Estimates for ideal, clean interfaces

compound & functional & work of separation (WoS) [J m⁻²] \\
\hline
Ta3AlC2(0001)/IrO2(100) interface & ML-r2SCAN+rVV10 & 5.4 \\
Sr3SnO(110)/Ti(0001) interface & ML-r2SCAN+rVV10 & 1.3 \\